Estimates, from a fitted model

For each compound: ML-estimated bulk modulus [GPa]; ML-estimated thermal conductivity λ [W/(m K)]; ML-estimated Debye temperature θ_D [kelvin]
Ho₃Bi₅O₁₂: 78 1.50 284
B₆Sb: 148 47.7 836
GdCoO₃: 177 5.6 463
Hf₀.₃Al₁.₁C₁.₈Ti₂.₇: 156 28.4 669
Ni₀.₇Cd₀.₃O: 167 7.1 425
CdGeS3: 37.2 1.57 243
SbSi2: 56 15.0 323
indium(III) chloride: 13.4 1.69 166
Fe₀.₅₂V₂.₄₈O₄: 180 4.92 547
Fe₃Pb₇: 56 6.1 151
Ni2Cr3O0.69N0.31: 200 4.16 468
NaCuSb: 36.9 14.3 227
Ni1.91Mg0.09GeO4: 202 9.0 579
Sr6Cr5O15: 131 2.57 439
In₃Ag₂SbTe₇: 29.7 0.51 153
Tb₂AlC (space group P6₃/mmc, #194): 82 10.5 322
BaDy₆SO₁₂: 137 1.68 390
Mo₀.₉₈Re₀.₀₂: 266 130 451
Sr3SnBr10: 19.7 0.413 154
CaFeSbF (space group Cmme, #67): 65 2.62 289
Sr₂BaCu₂(BiO₄)₂ (space group I4/mmm, #139): 78 2.01 319
magnesium azide: 32.8 5.2 390
Zn₂O: 79 8.3 291
Sr10(PO4)6(OH)2: 80 1.65 432